Approximate values: calculated results with some random noise added.

In the case of Sb incorporated on Ge or Si sites at the boundary between the Si$_{0.75}$Ge$_{0.25}$ layer and the underlying Si(110) (0.6×10¹⁴ cm⁻²) (remark: the alloy is an ordered stand-in), the energy of segregation to the interface from within Si$_{0.75}$Ge$_{0.25}$ from approximate DFT (r2SCAN) is about 0.04 eV.
For the partitioning energy (bulk Al$_{0.25}$Ga$_{0.75}$N minus bulk GaN) of Be substituting for Al or Ga at the Al$_{0.25}$Ga$_{0.75}$N/GaN(0001) interface (2.85×10¹⁴ cm⁻²), approximate DFT (r2SCAN) yields about 0.03 eV.
Approximate HSE06 + spin-orbit coupling predicts the band offset CBM(AlSb) − CBM(Al$_{0.5625}$Ga$_{0.4375}$Sb) for Al0.5625Ga0.4375Sb/AlSb on Al0.5625Ga0.4375Sb(001) to be 0.25 eV.
When C$_{i}$ migration in Ga$_2$O$_3$ (C2/m, monoclinic, β-phase, charge state +4) is treated with approximate DFT (r2SCAN), the upper-bound migration energy E$_m$ parallel to the (0 0 1) plane is 1.97 eV.
This section concerns Si migration by the vacancy mechanism in Ir (Fm-3m, fcc, on Ir's site, paired with a vacancy of Ir), whose E$_a$ for diffusion in approximate DFT (r2SCAN) is 3.27 eV.
For reference, the approximate DFT (r2SCAN) 3D migration barrier for Al migration by the interstitial mechanism in HfSiO4 (I41/amd, zircon-type, charge +1) is 1.72 eV.
For the MgTe$_{0.1875}$Se$_{0.8125}$/AlSb$_{0.3125}$As$_{0.6875}$ heterojunction on a (110) InP substrate, approximate HSE06 + spin-orbit coupling gives the band offset VBM(MgSe$_{0.8125}$Te$_{0.1875}$) − VBM(AlAs$_{0.6875}$Sb$_{0.3125}$) as about -1.5 eV.
We report the approximate HSE06 (VASP, unrelaxed, datasets: semicore, k points: 2) segregation energy E$_{seg}$ from the bulk for arsenic incorporated in the film on the silicon site surrounded by 1 titanium and 3 silicon atoms (site 1) in sample 4 of silicon contacted with amorphous Ti$_{0.50}$Si$_{0.50}$ as -0.6 eV.
The approximate DFT (r2SCAN) number for the metastable charge-state transition level (+/0) referenced to the VBM of the Al$_{Ge}$–Y$_{Ge}$ pair in quartz-type GeO$_2$ (remark: Al_Ge–Y_Ge can rearrange into a lower defect) is about -0.67 eV.
With exchange and correlation described by approximate r²SCAN+rVV10 with HSE06 band edges, the band offset VBM(WSe$_2$) − VBM(PtSTe) for PtSTe on WSe2 (remark: this method failed a lab check: barrier for holes) is -0.6 eV.
The approximate DFT (r2SCAN) number for the charge-state transition level (−/2−) referenced to the VBM of N on O's site next to Ti on Hf's site in HfSiO4 (I41/amd) is 4.6 eV.
The segregation energy E$_{seg}$ from the bulk that approximate HSE06 + spin-orbit coupling assigns to P substituting for Si in atomic layer 1 (site 1, coordinated by 2 Ti, 1 Ge and 3 Si) in sample 4 of an amorphous Ti$_{0.50}$(Si,Ge)0.50 contact on Si$_{0.5}$Ge$_{0.5}$ is about -1.1 eV.
Q: What is the approximate hybrid DFT (HSE06) E(impurity at interface) − E(impurity in bulk Si) for Bi_Ge or Bi_Si at the Ge/Si(111) interface (1.95×10¹⁴ cm⁻²)? A: about 0.07 eV.
If you need the energy of the highest saddle point for an impurity jump for v$_{Mo}$-mediated Cu$_{Mo}$ diffusion in Mo (Im$\bar{3}$m, cubic, bcc), approximate DFT (r2SCAN) gives 0.75 eV.
In this work, the E(impurity at interface) − E(impurity in bulk Si) for Mg_Ge or Mg_Si at the Ge/Si(001) interface (1.69×10¹⁴ cm⁻²) at the approximate hybrid DFT (HSE06) level is about -0.93 eV.
